About these data: all values are estimated by a machine-learned model of the named method and are neither calculated nor measured. Some random noise has been added.

Using ML-estimated HSE06 hybrid DFT, we find that the binding energy (positive if they attract) (between neutral defects) for Mn on In's site next to interstitial Mo in bixbyite In2O3 (Ia-3) is 2.7 eV.
Method: ML-estimated HSE06 hybrid DFT; property: pairing energy (neutral defects, positive means attraction); structure: a defect pair of an In atom occupying a B lattice site and a Mo interstitial defect in h-boron nitride (P6_3/mmc, No. 194); value: 1.9 eV.
Based on ML-estimated HSE06 hybrid DFT, the binding energy (positive if they attract) (between neutral defects) for a defect pair of N in an interstitial position and Ru in an interstitial position in 2H-WSe2 is estimated at about 2.2 eV.
Result for a pair made of Y on the Hf site and Te on the O site (Y_Hf–Te_O) in hafnium(IV) oxide (HfO2) (Pca2_1), ML-estimated HSE06 hybrid DFT level, pairing energy (neutral defects, energy cost of separating the pair): about 1.2 eV.
The ML-estimated HSE06 hybrid DFT result for the pairing energy (neutral pair from neutral constituents, positive if bound) of Be_Ti-Si_O in anatase titanium dioxide (No. 141) is 3.39 eV.
In the case of the Fe–Se complex (Fe<sub>i</sub>–Se<sub>O</sub>) in tetragonal SrTiO<sub>3</sub>, the complex binding energy (isolated defects minus complex) for neutral defects from ML-estimated HSE06 hybrid DFT is 0.1 eV.
The ML-estimated HSE06 hybrid DFT value of the pairing energy for neutral pair from neutral constituents (isolated defects minus complex) for B on Mo's site next to Sr on Mo's site in 2H-MoS2 (P63/mmc) is 1.4 eV.
